Calculated results with some random noise added

approximate DFT-HSE06 gives interstitial Cu (Cu_{i}) diffusion in zircon-type O4SiZr (charge state +2, unpaired electrons: 1) a migration barrier along [0 0 1] of 0.06 eV.
approximate DFT-r2SCAN gives diffusion of the Y_{Sn}-V_{Sn} complex in rutile O2Sn (charge state -5) (remark: r2SCAN's barrier changed by -0.40 eV from the smaller supercell to the larger, so it may not be converged in the cell's size; The guest and the vacancy have formal charges of one sign, so they may repel, and be kept together only by the definition) a migration barrier in all three dimensions of 2.78 eV.
approximate DFT-r2SCAN predicts that diffusion of the Pd_{Ru}-V_{Ru} complex in Ru has a migration barrier in all three dimensions of 2.23 eV.
approximate DFT-HSE06 predicts that S migration by the vacancy mechanism in Ga2O3 in C2/m (β-phase, on O's site, paired with a vacancy of O, charge 0) has a migration barrier along [0 1 0] of 3.73 eV.